At the ML-r2SCAN+rVV10 shifted to the HSE06 gap level, C16H11F2OP in P-1 shows a lowest photon energy with direct absorption coefficient α_dir ≥ 1 μm⁻¹ of 4.21 eV. According to ML-r2SCAN+U shifted to the HSE06 gap, lithium manganese fluoride (Li2Mn3F8) in C2/m has a lowest photon energy with direct absorption coefficient α_dir ≥ 1 μm⁻¹ of 6.37 eV. At the ML-r2SCAN shifted to the HSE06 gap level, aluminum rhodium fluoride (Al2RhF9) in Pnma shows a lowest photon energy with direct absorption coefficient α_dir ≥ 1 μm⁻¹ of 4.56 eV. At the ML-r2SCAN shifted to the HSE06 gap level, Zn2MgWN4 in Pmn21 shows a lowest photon energy with direct absorption coefficient α_dir ≥ 1 μm⁻¹ of 4.38 eV. At the ML-r2SCAN+rVV10 shifted to the HSE06 gap level, Rb2GeCl5F in I4mm shows a lowest photon energy with direct absorption coefficient α_dir ≥ 1 μm⁻¹ of 4.30 eV. According to ML-r2SCAN shifted to the HSE06 gap, SrGa8Te3SeS9 in P-1 has a lowest photon energy with direct absorption coefficient α_dir ≥ 1 μm⁻¹ of 2.96 eV. At the ML-r2SCAN+U shifted to the HSE06 gap level, Mg2PWN6 in P21/c shows a lowest photon energy with direct absorption coefficient α_dir ≥ 1 μm⁻¹ of 1.48 eV. According to ML-r2SCAN+rVV10 shifted to the HSE06 gap, K2NiN2H2 in C2/m has a lowest photon energy with direct absorption coefficient α_dir ≥ 1 μm⁻¹ of 2.65 eV. At the ML-r2SCAN shifted to the HSE06 gap level, ScInGa2S6 in P31 shows a lowest photon energy with direct absorption coefficient α_dir ≥ 1 μm⁻¹ of 2.93 eV. According to ML-r2SCAN shifted to the HSE06 gap, La3Tm10Ge3Te3S22 in C2 has a lowest photon energy with direct absorption coefficient α_dir ≥ 1 μm⁻¹ of 1.39 eV. At the ML-r2SCAN shifted to the HSE06 gap level, Cs4Rb6Pa5Tl5O20 in P-1 shows a lowest photon energy with direct absorption coefficient α_dir ≥ 1 μm⁻¹ of 3.83 eV. According to ML-r2SCAN+rVV10 shifted to the HSE06 gap, C12H18I2O2 in P2_1/c has a lowest photon energy with direct absorption coefficient α_dir ≥ 1 μm⁻¹ of 4.52 eV.